rhombohedral Ca2NBr in #166
functional: ML-r2SCAN+rVV10 shifted to the HSE06 gap
refractive index at 589 nm: 2.20

triclinic H8C11SeS4N2 in #1
functional: ML-r2SCAN+rVV10 shifted to the HSE06 gap
refractive index at 589 nm: 2.29